Surrogate-model predictions

At the estimated HSE06 level, interstitial Co next to interstitial Cu in θ-Al2O3 shows a binding energy (attraction positive) for Co_i(+2) + Cu_i(+2) → Co_i–Cu_i(+4) of -1.33 eV.
According to surrogate HSE06, the N vacancy beside Fe substituting for Al in wurtzite AlN has a binding energy at E_F = mid-gap of 1.17 eV.
According to estimated HSE06, a nearest-neighbor pair of substitutional In on the B sublattice and Al at a B site in bulk hexagonal BN has a charge-conserving binding energy for Al_B(0) + In_B(-1) → Al_B–In_B(-1) of 0.52 eV.
According to ML-HSE06, substitutional N on the O site and Y at a site normally held by Ga on neighbouring sites in β-Ga2O3 has a binding energy (positive if they attract) (N_O(0) + Y_Ga(0) → N_O–Y_Ga(0)) of -0.44 eV.
At the ML-HSE06 level, Hf on Ti's site next to interstitial vanadium (V, which isn't a vacancy) in tetragonal SrTiO3 (I4/mcm) shows a binding energy (positive if they attract) (Hf_Ti(0) + vanadium_i(0) → Hf_Ti–vanadium_i(0)) of -0.01 eV.
At the estimated HSE06 level, substitutional Ta on the W site in the first coordination shell of an interstitial Na atom in bulk 2H-WSe2 shows a binding energy when E_F lies at mid-gap of 0.39 eV.
At the estimated HSE06 level, a complex of C replacing a P atom and a K atom at an interstitial site in zinc-blende InP shows a binding energy with the Fermi level at mid-gap of 0.41 eV.
At the estimated HSE06 level, interstitial Co next to interstitial Fe in diamond cubic Si (Fd-3m) shows a binding energy for Co_i(+1) + Fe_i(0) → Co_i–Fe_i(+1) of 0.28 eV.
According to ML-predicted HSE06, the Ti-on-In substitution with Te on the O sublattice as its nearest neighbour in bixbyite In2O3 has a binding energy (attraction positive) for Te_O(+6) + Ti_In(+1) → Te_O–Ti_In(+7) of -0.86 eV.
According to ML-predicted HSE06, Be substituting for Si as a nearest neighbour of one Al atom in place of a host C atom in 3C-SiC has a Fermi-level-dependent binding energy at mid-gap of 2.57 eV.
According to ML-estimated HSE06, Al at a site normally held by Zr as a nearest neighbour of the V_Zr defect in m-ZrO2 has an equilibrium binding energy at mid-gap of 0.08 eV.
According to surrogate HSE06, a complex of a single Li interstitial and the Be_In substitutional defect at nearest-neighbour separation in InGaZnO4 (P2/m) (an ordered alloy) has a binding energy (attraction positive) for Be_In(0) + Li_i(+1) → Be_In–Li_i(+1) of 0.52 eV.
At the ML-HSE06 level, a single Na atom replacing Ga as a nearest neighbour of the Y-on-Ga substitution in wurtzite GaN shows a neutral-state association energy of 0.17 eV.
According to estimated HSE06, Lu on the Hf sublattice paired with one Mg atom in place of a host Hf atom at nearest-neighbour distance in monoclinic HfO2 has an energy released by the reaction Lu_Hf(-1) + Mg_Hf(0) → Lu_Hf–Mg_Hf(-1) of 0.4 eV.
At the estimated HSE06 level, Be at a Ge site next to interstitial Cl in diamond-cubic Ge shows a pair binding energy for a Fermi level at mid-gap of 1.2 eV.
At the ML-HSE06 level, the 1NN complex of Na at an interstitial site with Ba substituting for Hf in Hf0.5Zr0.5O2 in hafnia's polar orthorhombic form, with Hf and Zr in alternate (001) planes shows a fixed-charge binding energy (q = -1) of 0.56 eV.
At the ML-predicted HSE06 level, the nearest-neighbour configuration of one Sn atom in place of a host Si atom and Ge substituting for Si in zircon-type HfSiO4 shows a binding energy when E_F lies at the conduction band's bottom of -2.45 eV.
At the ML-predicted HSE06 level, As substituting for Si paired with substitutional Mg on the Si sublattice in beta-Si3N4 (P63/m) shows a pair binding energy at total charge -1 of 1.39 eV.
According to ML-estimated HSE06, Nb occupying one W site and Se substituting for S side by side in bulk 2H-WS2 has a binding energy of the complex formed via Nb_W(-1) + Se_S(0) → Nb_W–Se_S(-1) of -0.06 eV.
At the ML-estimated HSE06 level, molybdenum on the zinc site paired with titanium at a zinc site in zinc-blende ZnTe shows a neutral binding energy of 0.18 eV.
According to ML-estimated HSE06, N on O's site next to interstitial Cl in rutile GeO2 (P42/mnm) has a Fermi-level-dependent binding energy at the conduction band's bottom of 0.16 eV.
According to surrogate HSE06, the Ga_O-H_i pair in alpha-quartz SiO2 has an equilibrium binding energy at the conduction band's bottom of -0.4 eV.
According to surrogate HSE06, Ta occupying one Si site immediately neighbouring an extra O atom between lattice sites in zinc-blende SiGe (F-43m) (an ordered alloy) has a binding energy (positive if they attract) (Ta_Si(+1) + O_i(0) → Ta_Si–O_i(+1)) of 0.44 eV.
According to surrogate HSE06, a complex of Si in place of one Zn atom and Ti substituting for Zn in wurtzite ZnO has a charge-conserving binding energy for Si_Zn(+2) + Ti_Zn(+1) + e⁻ → Si_Zn–Ti_Zn(+2) of -0.46 eV.
At the estimated HSE06 level, Ba on Y's site next to interstitial O in cubic Y2O3 (Ia-3) shows a complex binding energy for total charge 0 of 0.82 eV.
According to ML-predicted HSE06, the N_O-Cl_i pair in periclase (MgO) has a binding energy (Fermi level at the valence band's top) of 0.28 eV.
According to ML-HSE06, one La atom in place of a host Zr atom as a nearest neighbour of an extra Cu atom between lattice sites in ZrSiO4 (I41/amd) has a binding energy associated with La_Zr(-1) + Cu_i(+2) → La_Zr–Cu_i(+1) of 0.95 eV.
At the ML-predicted HSE06 level, a complex of a single Ca atom replacing Zn and substitutional Hf on the Zn site at nearest-neighbour separation in zinc-blende ZnSe (F-43m) shows a binding energy (positive if they attract) (between neutral defects) of 0.11 eV.
At the ML-HSE06 level, the Nb-on-Cu substitution in the first coordination shell of one Ag atom in place of a host Cu atom in cuprite Cu2O shows a binding energy in the neutral charge state of 0.17 eV.
According to ML-predicted HSE06, As on the Te site next to an extra, interstitial K atom in zinc-blende CdTe has a binding energy evaluated at the valence band's top of 0.11 eV.
According to estimated HSE06, an yttrium atom occupying a gallium site next to a Cr_i interstitial in zinc-blende GaP (F-43m) has a binding energy with the Fermi level at the valence band's top of 0.29 eV.